Estimates, from a fitted model

Columns: ML-estimated bulk modulus [GPa]; ML-estimated linear thermal expansion coefficient [10⁻⁶/K]
CsNa7O4 [P2_1/c, no. 14] is 42.9 28.5
LaTi3Zn7O15 is 149 9.9
GdO is 150 11.8
SnTi4O9 [C2/c, no. 15] is 152 7.8
Mo2Si2C is 213 7.3
PrMn0.99Rh0.01O3 is 138 10.7
Tb2Nb4Fe8O21 is 159 8.7
Cs2Hg2S3 is 17.7 26.6
P2Te2O7 is 45.9 13.3
Nb2S is 164 9.1
Ta0.1W0.9 [Im-3m, no. 229] is 298 4.9
Be3Fe1.93Cr0.07Si6O18 is 142 2.1
In0.8Ga0.2P is 71 5.3
FeVO3 is 173 10.9
MnNdSe3 is 65 14.2
Rb3ZrF7 is 26.6 27.9
Co3H6Se2 is 65 16.4
Ho2TiZn4N6 is 154 8.2
Lu5Ru2 is 79 10.3
NiGeO3 is 203 9.0
TbPdB2 is 160 9.6
CuPb is 65 19.1
NiH2WO5 is 94 12.1
PrErO3 is 153 9.1
Mg2Re2O7 is 188 6.5
BaHf2Si4O13 is 118 3.2
CaO2 is 109 16.7
Hg0.7Mn0.3Se is 47.7 7.9
NaBaS2 is 34.2 19.4
BaLuCo4B7 is 154 7.9
Ir0.14Ru0.86 is 323 6.6
P0.9Si0.1 is 29.3 10.5